Estimates for ideal, clean interfaces

Li₃Sb (100) on tetragonal GeO₂ (100) / estimated r²SCAN+rVV10 / work of separation W_sep: 1.2 J/m2
ScPO₄ (100) with a Pd (111) overlayer / estimated r²SCAN+rVV10 (remark: this method failed a lab check: a work of adhesion's change between two substrates) / work of separation W_sep: 0.83 J/m2